Predictions of a model fitted to DFT for possibly hypothetical materials (not simulated directly)

compound	space group	method	remark	result
non-crystalline Al0.41La0.34Y0.25OxNy (N/(N+O) = 0.05)	-	ML-DFT-r2SCAN	a learned potential made the glass	static dielectric constant 17.3
Cs2Cu2ZrSe4	C222	ML-DFT-HSE06	-	estimated band gap 2.68 eV
Nb3Cu4Si4	Pmm2, #25	ML-DFT-r2SCAN	-	bulk modulus K 179 GPa
RbErO2	R-3m	ML-r2SCAN, quasi-harmonic to first order	-	r²SCAN orientation-averaged coefficient of linear thermal expansion at 300 K 12.3 10⁻⁶/K